Crystal	Symmetry	Theory	Result
Fr5KBr6	C2/m	ML-r2SCAN+rVV10	volume 46.9 Å³ per atom
V5Sc3As	Im-3m	ML-r2SCAN	ε″ (interband, 1.25 eV) 28.6